Estimates, from a fitted model

# ML-estimated index of refraction; ML-estimated enthalpy of formation [eV per atom]; ML-estimated fundamental gap [electron volts]
Cs3BiSe3: 2.2 -1.1 1.94
PdH₄Zn₂(ClO₂)₂: 1.8 -1.2 2.74
KBGe2S6: 2.2 -0.72 3.27
Pnma NaLi4HgCl3O2: 1.7 -1.8 3.82
Tl₁₀Hg₃I₀.₀₅Br₁₅.₉₅ (I4/m, tetragonal): 2.2 -0.79 2.70
YP2CH2S6: 2.2 -0.65 3.10
NH₄AsO₃: 1.6 -0.9 5.17
Na2Cd2S3O12: 1.6 -1.7 5.43